Surrogate-model predictions

According to ML-predicted r2SCAN+rVV10, hafnium ditelluride (0001)/hexagonal cadmium sulfide (0001)B (remark: this method failed a lab check: work of separation) has a work of separation of 0.4 J/m².
According to ML-predicted r2SCAN+rVV10, rhenium(0001)/dicobalt boride (101) has a work of separation of 5.2 J/m².
According to ML-predicted r2SCAN+rVV10, palladium(111)/platinum ditelluride (0001) has a work of separation of 2 J/m².
At the ML-predicted r2SCAN+rVV10 level, scandium trialuminide (110)/Cr5B3(101) shows a work of separation of 3.9 J/m².
According to ML-predicted r2SCAN+rVV10, P6/mmm YSi2(10-10) on Cmcm YSi(001) has a work of separation of 1.8 J/m².
At the ML-predicted r2SCAN+rVV10 level, P4/mmm TiAlN2(001) [rock salt (100)] on Fd-3m LuIr2(100) shows a work of separation of 3 J/m².
At the ML-predicted r2SCAN+rVV10 level, zirconium dodecaboride (100)/lutetium monosulfide (100) shows a work of separation of 2.6 J/m².
According to ML-predicted r2SCAN+rVV10, LaNi2(100)/ferroelectric orthorhombic hafnium oxide (100) (remark: this method failed a lab check: work of separation) has a work of separation of 2 J/m².
According to ML-predicted r2SCAN+rVV10, the FeSi-structured cobalt monosilicide (110)/calcium(111) interface (remark: this method has passed no lab check, and failed one on pairs that react) has a work of separation of 2.5 J/m².
At the ML-predicted r2SCAN+rVV10 level, cubic niobium nitride (100)/SrGa4(112) shows a work of separation of 1.4 J/m².
According to ML-predicted r2SCAN+rVV10, AuSn4(010)/silver subfluoride (10-10) has a work of separation of 1.1 J/m².
According to ML-predicted r2SCAN+rVV10, R-3m RbLuO2(10-14) on P-43m Cu3TaS4(110) has a work of separation of 1.2 J/m².
According to ML-predicted r2SCAN+rVV10, trinickel silicide (100)/sodium(110) has a work of separation of 1.6 J/m².
At the ML-predicted r2SCAN+rVV10 level, Fm-3m Xe(100) on R-3m RbSmS2(0001) shows a work of separation of 0.1 J/m².
According to ML-predicted r2SCAN+rVV10, titanium trialuminide (101)/ThNi2(10-10) has a work of separation of 4.6 J/m².
According to ML-predicted r2SCAN+rVV10, Pd7Se2(100)/rubidium sulfide (111) (remark: this method failed a lab check: work of separation) has a work of separation of 0.8 J/m².
According to ML-predicted r2SCAN+rVV10, nickel(II) sulfide (10-11)/PdGa(100) has a work of separation of 1.7 J/m².
At the ML-predicted r2SCAN+rVV10 level, copper gallium sulfide (101)/Ga3PO7(11-20) shows a work of separation of 1 J/m².
At the ML-predicted r2SCAN+rVV10 level, BaPd(010)/calcium orthostannate (101) (remark: this method failed a lab check: work of separation) shows a work of separation of 0.8 J/m².
According to ML-predicted r2SCAN+rVV10, ScRh3(111)/NdCd(110) has a work of separation of 3.2 J/m².
According to ML-predicted r2SCAN+rVV10, thorium monophosphide (100)/cubic cadmium selenide (100) (remark: this method failed a lab check: work of separation) has a work of separation of 1.3 J/m².
According to ML-predicted r2SCAN+rVV10, TiW(110) [bcc (110)]/SrN2O6(110) (remark: this method failed a lab check: work of separation) has a work of separation of 3.2 J/m².
According to ML-predicted r2SCAN+rVV10, Zr3GeO8(101)/zinc monoarsenide (010) has a work of separation of 1.2 J/m².
According to ML-predicted r2SCAN+rVV10, the Sr-terminated cubic perovskite-structured SrVO3(001)/lithium(110) interface (remark: this method has passed no lab check, and failed one on pairs that react) has a work of separation of 0.9 J/m².